SrMn8Fe4C6 [P63] was studied in ML-DFT (r2SCAN), where its shear modulus μ equals 80 GPa. In₃CaTe₄ (110) [P-43m, no. 215] was studied in ML-r2SCAN+rVV10, where its surface formation energy equals 0.25 J/m^2. GaN with an amorphous Hf₀.₈Zr₀.₂O₁.₇₁N₀.₁₉ overlayer was studied in ML-r2SCAN with hybrid band edges (remark: a learned potential made the glass; this method failed a lab check), where its CBO (insulator relative to the semiconductor) equals 1.44 eV. The (201) surface of Hf3IrGe2 [Pnma] was studied in ML-DFT (PBEsol), where its surface formation energy equals 1.90 J/m^2. A substitutional Ti impurity at the Nb site in cation-ordered rock-salt lithium orthoniobate was studied in ML-hybrid DFT (HSE06) (remark: further charges may be stable), where its charge-state transition level (+/0) referenced to the VBM equals 0.99 eV. A neutral Tl vacancy in TlLaSe2 [R-3m] (Tl-rich) was studied in ML-DFT (r2SCAN), where its formation energy E_f equals 1.44 eV. A neutral Sm vacancy in PtSmGe [Pmmn, no. 59] (under samarium-rich conditions) was studied in ML-DFT (r2SCAN), where its formation energy E_f equals 4.09 eV. Within ML-DFT (r2SCAN), LaHg₂AgS₄ (101) [I-42m, no. 121] (from the bulk band edges) is found to have an E_vac − E_VBM of 5.66 eV. Within ML-DFT (r2SCAN), VAlCaTe₈ [P-6m2, no. 187] is found to have a plasma frequency ω_p of 2.76 eV. Ta₂₅Si₁₇S₅₈ glass (at.%) was studied in ML-r2SCAN+rVV10 (remark: a learned potential made the glass), where its mass per unit volume equals 5.18 g/cm3. Sc3ZnPd2 [P4/mmm] was studied in ML-DFT (r2SCAN), where its plasma frequency ω_p equals 5.09 eV. HgAg₂Se₂ [P2₁/c, no. 14] was studied in ML-r2SCAN+rVV10, where its r2SCAN-BTE orientationally averaged lattice thermal conductivity at room temperature in the isotopically pure limit equals 0.39 W/mK. Within ML-DFT (r2SCAN), the Pd₃Be/amorphous HfO₂ interface (remark: a learned potential made the glass; this method failed a lab check) is found to have an EWF of 4.58 eV. GaIr [Pm-3m, no. 221] was studied in ML-DFT (r2SCAN), where its intrinsic resistivity at 300 K equals 9.7 μΩ-cm. Within ML-DFT (r2SCAN), Li₇₀In₂₂Se₈ glass (at.%) (remark: a learned potential made the glass) is found to have a static relative permittivity ε_r of 13.3. The (100) surface of Sr2HfIrO6 [Fm-3m] was studied in ML-r2SCAN+rVV10, where its surface formation energy equals 1.61 J/m^2. Within ML-DFT (r2SCAN), Al₆Zn [P4/nbm, no. 125] is found to have a plasma frequency ω_p of 9.36 eV. Ni₂SrO₃ (013) [Immm, no. 71] (from the bulk band edges) was studied in ML-r2SCAN+U, where its E_vac − E_VBM equals 4.21 eV. Ir₈Cu₈Ti₇O₄₄ [I4/m, no. 87] was studied in ML-DFT (r2SCAN), where its shear modulus μ equals 91 GPa. A substitutional Cl impurity at the S site in titanium trisulfide [P2₁/m, no. 11] was studied in ML-r2SCAN+rVV10 with HSE06 band edges (remark: further charges may be stable), where its charge-state transition level (+/0) referenced to the VBM equals 0.96 eV. Within ML-DFT (r2SCAN), Pt₂CsS₃ [R-3m, no. 166] (remark: without LO-TO splitting) is found to have a top zone-centre optical mode of 359 cm⁻¹. Within ML-r2SCAN+rVV10 with HSE06 band edges, monolayer InSe on AuAl2(111) (remark: this method failed a lab check) is found to have an n-type Schottky barrier height of 0.19 eV. Within ML-DFT (r2SCAN), zinc sulfate [Pmn2₁, no. 31] is found to have a bulk modulus B of 77 GPa. A neutral Y vacancy in Y3PtGa3Sn2 [P-62m] (Y-rich) was studied in ML-DFT (r2SCAN), where its formation energy E_f equals 2.28 eV.